Machine-learning estimates, not calculations

Fm-3m Li2Se(111) on an I-42d AgAlTe2(110) substrate by estimated r²SCAN+rVV10 → work of separation (WoS) 0.24 J/m2
P6_3mc MoN(10-11) on a Fdd2 Sr3As4(010) substrate by estimated r²SCAN+rVV10 (remark: this method failed a lab check: work of separation) → work of separation (WoS) 1.75 J/m2